amorphous Si16.2Y11.3Zr8.5B4.4O32.8N26.8 was studied in ML-r2SCAN with HSE06's shift (remark: a learned potential made the glass; this method failed a lab check), where its estimated optical gap E_opt from Tauc extrapolation equals 3.77 eV.
amorphous Si25.9Li9.7Al3.1O61.3 was studied in ML-r2SCAN with HSE06's shift (remark: a learned potential made the glass; this method failed a lab check), where its estimated optical gap E_opt from Tauc extrapolation equals 6.94 eV.